Within ML-r2SCAN+rVV10 with HSE06 band edges, Pa-3 CuS2(110) on I-42m Cu2HgGeS4(001) (remark: this method failed a lab check) is found to have an electron barrier of 0.6 eV.
Within ML-r2SCAN, Nd3Si2S8I (C2/c, #15) (at 300 K) is found to have an isotopically pure lattice thermal conductivity of 0.9 W/(m K).
Within ML-r2SCAN+rVV10, amorphous Sb22Se60Te18 (remark: a learned potential made the glass) is found to have a Young's modulus of 19 GPa.
Within ML-r2SCAN+rVV10 with HSE06 band edges, F-43m CdS(100) on R3m InGaZnO4(11-20) is found to have a valence offset (film less substrate) of 0.7 eV.